Machine-learning estimates (not first-principles results)

According to ML-r2SCAN+U, Na3V2WO6 [P-1] has a separation of the two highest valence bands in the VBM spin channel of 0.136 eV.

At the ML-r2SCAN level, Sc$_2$Ni$_3$SnGe [Pmma] shows a ratio of absorption cross-section to particle volume for a small sphere suspended in water at wavelengths of 700 to 1350 nm of 4.73 μm²/μm³.

At the ML-r2SCAN level, Ag$_3$PbF$_7$ [Cm] shows a predicted smallest direct gap including spin–orbit coupling (SOC) of 0.49 eV.

According to ML-r2SCAN, Ca$_2$Pd$_2$Pa [Fdd2] has a Poisson's ratio of 0.338.

At the ML-r2SCAN+rVV10 level, Cs$_2$HPb$_2$I$_4$Br$_3$ [P$\bar{1}$] shows a formation energy per atom including spin-orbit coupling of -1.04 eV atom⁻¹.

According to ML-r2SCAN, Yb$_2$O$_2$S [P$\bar{3}$m1] (at 300 K) has an anharmonic phonon line width in % of frequency (heat-capacity-weighted average) of 1.04.

According to ML-r2SCAN, EuAl$_2$Si$_2$ [P$\bar{3}$m1] has a v$_m$ of 3.74 km s⁻¹.

At the ML-r2SCAN+rVV10 level, α-SrTa$_2$O$_6$(100) grown on tetragonal CdSnAs$_2$(110) shows an interfacial dipole energy of -1.12 eV.